Estimates, from a fitted model

Columns: ML-estimated Debye characteristic temperature [kelvins]; ML-estimated volume per atom [Å³]
CuDy2S4 | 268 21.4
Cr1.94Fe0.06GeC | 481 11.32
AgGe | 234 18.53
Ti8Ga41 | 327 16.81
InP0.933As0.067 | 299 25.5
LaMo4As12 | 365 18.57
Na2HgI4 | 89.0 39.6
Li2S3Si | 379 19.31